Estimates, from a fitted model

ML-estimated Debye temperature Θ_D [K]
Cmcm DySc2PC is 446
cubic Ge₀.₅₃Cr₀.₄₇Te (Fm3̄m, No. 225) is 211
Fe2 K1 Se2 is 205
Na2Sn2Se5 is 165
In1 Pt2 Tm1 is 210
Ag1 S2 is 238
La1 Pt3 Si2 is 280
Ge1 Rb1 Sr1 is 173
As1 Nd1 Te1 is 249
Ti5Sn2Si is 385
Os3 Si2 Y1 is 372
rhombohedral Ga1 O6 Sr2 Zn1 (R3̄, No. 148) is 375
Sr2CuTe0.24W0.76O6 is 372
Mo6 N1 Ni6 is 476
Cs3 O4 Sr5 is 134
Sr₀.₈₅Ir₀.₅Rh₃.₅As₁₂ is 329